Crystal & Symmetry & System & Method & Remark & Result \\
\hline
6H-SiC(0001)–TiSb$_2$ interface & - & - & ML-r2SCAN with HSE06 band edges & this method failed a lab check & n-type barrier height 0.87 eV \\
CdS(10-10)–MoIr$_3$ interface & - & - & ML-r²SCAN & - & specific interfacial energy 1.65 J m-2 \\
PbSr$_3$O$_4$ & P2 & at 300 K & ML-r²SCAN & - & isotope-pure lattice thermal conductivity (LTC) 2.64 W/m·K \\
rock-salt InTe(110)/monoclinic Ga$_2$O$_3$(100) Schottky contact, fit 2 & - & - & ML-r2SCAN+rVV10 with HSE06 band edges & this method failed a lab check & n-type barrier height 0.62 eV \\
TiEuNaO$_4$ & P2$_1$/c & - & ML-r2SCAN, without spin-orbit coupling, averaged at 300 K, over all directions & - & average hole effective mass 7.9 m_0 \\
Fe-P-Hf-Bi amorphous alloy (22 at.% P, 13 at.% Hf and 6 at.% Bi, balance Fe) & - & - & ML-r²SCAN & a learned potential made the glass & formation energy E$_f$ -0.21 eV/atom \\
a-Si$_{0.6}$Lu$_{0.4}$O$_{1.8}$/GaN & - & - & ML-r2SCAN with hybrid band edges & a learned potential made the glass; this method failed a lab check & ΔE$_c$ (Si$_{0.6}$Lu$_{0.4}$O$_{1.8}$ relative to GaN) 3.05 eV \\
IrRhLa & Imma & - & ML-r²SCAN & - & bulk modulus K 168 GPa \\
AlPbNaF$_6$ & P-31c & - & ML-HSE & - & predicted band gap 6.66 eV \\
amorphous silicon tungsten aluminum titanium oxide (Si$_{0.62}$W$_{0.17}$Al$_{0.15}$Ti$_{0.06}$O$_{2.095}$) & - & - & ML-r2SCAN with HSE06's shift & a learned potential made the glass; this method failed a lab check & predicted Tauc gap 4.50 eV \\
L21 Co$_2$FeAl(100)/orthorhombic BaTiO$_3$(100) Schottky contact & - & - & ML-r2SCAN+rVV10 with HSE06 band edges & this method failed a lab check & n-type barrier height 0.62 eV \\
MoLaSbO$_6$ & P2$_1$/c & - & ML-r²SCAN & without LO-TO splitting & highest phonon wavenumber at q = 0 (without LO–TO splitting) 898 cm^-1 \\
Nb2Pd2Ag2InAl & P-4m2 & - & ML-r²SCAN & - & ΔH$_f$ -0.21 eV/atom \\
ZnO(000-1)–ScSb interface & - & - & ML-r²SCAN & - & specific interfacial energy -3.22 J m-2 \\
Cd$_3$WV$_2$Zn$_2$ & P4/mmm & - & ML-r²SCAN & - & rigidity modulus 46.9 GPa \\
KRb7Bi7RuO16 & C2/c & - & ML-optB86b-vdW & - & predicted band gap 0.68 eV \\
a-S-Ge-As (21 at.% Ge and 8 at.% As, balance S) & - & - & ML-HSE & a learned potential made the glass & predicted bandgap energy with band tails omitted 3.12 eV \\
AlGaN$_2$(000-1)–BaSi interface & - & - & ML-r²SCAN & - & specific interfacial energy 1.12 J m-2 \\
K2Bi4Te7 & C2/c & - & ML-HSE & - & predicted band gap 1.16 eV \\
Ag$_3$GeP$_7$ & P2$_1$/m & temperature: 300 & ML-r2SCAN+rVV10 & - & isotropic average of the lattice thermal conductivity tensor at 300 K without isotopic disorder (phonon Boltzmann equation, r2SCAN meta-GGA) 2.75 W/m·K \\
As in W at 700 K & - & - & ML-r²SCAN & - & Gibbs free energy of grain boundary segregation -1.85 eV \\
InPdSm & P-62m & (0001) surface & ML-BEEF-vdW, on RPBE's structures & - & adsorption energy ΔE$_{ads}$ of OH calculated with the BEEF-vdW functional -1.91 eV \\
Ca5Sn2P6 & Pbam & Ca and Sn on each other's sites, charge: 0 & ML-r2SCAN+rVV10 & - & energy required to interchange two atoms on nearby lattice sites 2.22 eV \\
Sr$_3$Ge$_2$La$_6$O$_{16}$ & P-1 & (La_Ge + Ge_La) defect complex, charge: 0 & ML-r²SCAN & - & energy required to interchange two atoms on nearby lattice sites 3.12 eV \\
a-ZrSiON (26.4 at.% Zr, 10.3 at.% Si, 43.7 at.% O and 19.7 at.% N) & - & - & ML-r2SCAN with HSE06's shift & a learned potential made the glass; this method failed a lab check & predicted Tauc gap 3.64 eV \\
monolayer Bi2Te3 on Td-WTe2 & - & - & ML-r2SCAN+rVV10 with HSE06 band edges & this method failed a lab check & n-type barrier height -0.25 eV \\
NaCa2AcS4 & Fmmm & - & ML-HSE06+D3 & - & predicted band gap 3.16 eV \\
orthorhombic GeF$_2$(101) on a trigonal La$_2$O$_2$Se(0001) substrate & - & - & ML-r2SCAN+rVV10 & this method failed a lab check & work of separation 0.90 J m-2 \\
CdKSb & Pnma & - & ML-r2SCAN+rVV10 & - & CBM effective mass 0.139 m_0 \\
Hf$_7$Y$_{13}$N$_{16}$ & I4/m & (001) surface & ML-r²SCAN & - & r²SCAN adsorption energy of NH$_3$ -1.17 eV \\
MoTaN$_2$ & P-6m2 & (11-24) surface & ML-r²SCAN & - & E$_{vac}$ − E$_F$ 3.99 eV \\
NbYN$_2$ & P6$_3$/mmc & nitrogen vacancy & ML-r2SCAN with HSE06 band edges & further charges may be stable & (1+/0) CTL above the VBM 0.31 eV \\